Learned estimates of DFT results for known or invented materials.

[ML-PBEsol] Be2C3Th3 in P2/m: B0 = 120 GPa
[ML-r2SCAN with HSE06's shift] Si0.59Ge0.41O2 glass (remark: a learned potential made the glass; this method failed a lab check): predicted optical band gap Eg from the Tauc plot = 5.77 eV
[ML-r2SCAN] B2Ca2LiNaS6 in Pmmn: direction-averaged phonon thermal conductivity of the isotopically pure crystal at 300 K from the Boltzmann transport equation with r2SCAN = 1.08 W/m·K
[ML-r2SCAN] N impurity in Cu at T = 400 K: free energy of grain boundary segregation = -0.68 eV
[ML-r2SCANh] BO6PdTa in Pna2_1: static dielectric constant κ = 19.0
[ML-r2SCAN] B2O5Tl2Zn in C2: formation energy per atom = -1.87 eV/atom
[ML-r2SCAN+rVV10] Br5Cs2PaS in I4mm: valence-band hole effective mass = 2.14 m₀
[ML-r2SCAN+rVV10] P6/mmm LaCu2(10-10)/I-42d CuInSe2(110) interface, lattice match 2 (remark: this method failed a lab check): work of separation W_sep = 1.91 J/m^2
[ML-r2SCAN] Fe0.44Ni0.29Si0.27 glass (remark: a learned potential made the glass): gravimetric density = 7.12 g/cc
[ML-r2SCAN+U] Mo2NiO8Tl in P-3m1, temperature: 300 K: isotopically pure lattice thermal conductivity = 1.34 W/m·K
[ML-HSEsol] BaCd18Mg17Te36 in P-4m2: formation energy per atom = -0.80 eV/atom
[ML-r2SCAN] Au5Mn2Ni2Rh in P-6: bulk resistivity at room temperature = 14.8 μΩ·cm
[ML-r2SCAN] PtSn3 in Pm-3m: plasma energy = 6.54 eV
[ML-r2SCAN] CaFe2Ge in P4/nmm: formation energy per atom = -0.21 eV/atom
[ML-HSE06] PdS in P4_2/m, I_S defect (remark: further charges may be stable): donor level (+/0) above Ev = 0.84 eV
[ML-r2SCAN+rVV10] bilayer TaNi2Te2 (remark: this method failed a lab check): ideal work of separation = 0.371 J/m^2